body-centered cubic Mo(110)/cubic SrO(100) by ML-r²SCAN+rVV10 (remark: this method failed a lab check) → work of separation 1.04 J/m²
P3221 SiO2(10-10) on P63/mmc SrCuAs(0001) by ML-r²SCAN+rVV10 (remark: this method failed a lab check) → work of separation 2.08 J/m²
Al5Si3 (aluminum silicide) [P63/mcm], Al_Si–Si_Al double antisite, charge: 0 by ML-DFT (r2SCAN) → energy to exchange two nearby atoms 0.48 eV
Rh2Sb–3C-SiC(001) interface by ML-DFT (r2SCAN) → interface energy 0.86 J/m²
Ta2BeSi3 [C2221], (011) surface by ML-DFT (r2SCAN) → surface energy 2.21 J/m2
TiZn2–c-BN(001) interface by ML-DFT (r2SCAN) → interface energy 3.10 J/m²
TiPd6Pb [P4/mmm], (113) surface by ML-RPBE → adsorption energy of N by RPBE 0.25 eV
Sr2Lu2O5 [C2/m] by ML-hybrid DFT (HSE06) → predicted band gap 4.79 eV
RbMgBi intermetallic [P4/nmm], point defect V_Mg (q = 0), Mg-rich by ML-DFT (r2SCAN) → formation energy 2.40 eV
Ga2BO4Cl (1 0 0) [Pbcm], from the bulk band edges by ML-DFT (r2SCAN) → ionization energy 8.66 eV
Hf5Ge3–Ga2AsSb(001) interface by ML-DFT (r2SCAN) → interface energy 0.34 J/m²
CaH20C12N4O9 [P-1] by ML-r²SCAN+rVV10 → shear modulus 8.7 GPa
CdHgBi4Se8 (cadmium mercury bismuth selenide) [C2/m], point defect V_Hg, in the growth limit that most favours this defect by ML-r²SCAN with HSE06 band edges (remark: further charges may be stable) → formation energy with Fermi level in mid gap 0.69 eV
Cu3Au(111) contact to 1L-BiOCl by ML-r²SCAN+rVV10 → unrelaxed work of separation 0.39 J/m²
AlWN3 [R-3], Al vacancy by ML-hybrid DFT (HSE06) (remark: further charges may be stable) → transition level above valence band (0/-1) 0.79 eV
KCaWReO8 [I-4] by ML-DFT (r2SCAN) (remark: without LO-TO splitting) → highest zone-center phonon frequency 994 cm-1
amorphous Al2Se3–InSb interface by ML-r²SCAN with hybrid band edges (remark: a learned potential made the glass; this method failed a lab check) → electron barrier 2.53 eV
BeB16N16 (10-10) [P3m1] by ML-DFT (r2SCAN) → surface energy 2.82 J/m2
Sc3Ag3Ga8 intermetallic [Immm], (1 4 1) slab by ML-DFT (r2SCAN) → adsorption energy of CO by r2SCAN -1.16 eV
Zr2C (dizirconium carbide) [P-31m] by ML-DFT (r2SCAN) → plasma frequency 3.13 eV
Pb(111) contact to 1L-GaS by ML-r²SCAN+rVV10 with HSE06 band edges (remark: this method failed a lab check) → electron barrier 0.45 eV
Mo2AuN (molybdenum gold nitride) [P-3m1] by ML-DFT (r2SCAN) → plasma frequency 5.69 eV
Li4CaCo2F11 (lithium calcium cobalt fluoride) [Cm] by ML-r²SCAN+U → hole mass 28.7 m_e
NbAs3O8 [P21/c] by ML-r²SCANh (remark: without LO-TO splitting) → highest zone-center phonon frequency 989 cm-1
TaCu3Te3O [P3m1] by ML-DFT (r2SCAN) → hole mass 0.49 m_e
Y0.39Al0.29Hf0.24Ta0.08O1.7 glass by ML-r²SCAN with HSE06's shift (remark: a learned potential made the glass; this method failed a lab check) → predicted Tauc gap 5.33 eV
SnMo2O7 (tin molybdenum oxide) [P21/c] by ML-r²SCAN+rVV10 (remark: without LO-TO splitting) → highest zone-center phonon frequency 922 cm-1
Mg0.53Sn0.3Ga0.17O1.38 glass by ML-DFT (r2SCAN) (remark: a learned potential made the glass) → static dielectric constant 12.3
Pd3ZrTe4 (palladium zirconium telluride) [P4/mmm] by ML-DFT (r2SCAN) → plasma frequency 3.39 eV
Ca2AgIn5 intermetallic [Cmcm] by ML-DFT (r2SCAN) → shear modulus 21.5 GPa
Ba2BiInO5 [Cmc21] by ML-DFT (r2SCAN) → mean lattice thermal conductivity with one isotope of each element at 300 K by the Boltzmann equation in r2SCAN 2.28 W/(m K)
MAX-phase V2GaC(0001)/hexagonal close-packed Os(10-11), fit 3 by ML-r²SCAN+rVV10 (remark: this method failed a lab check) → work of separation 6.59 J/m²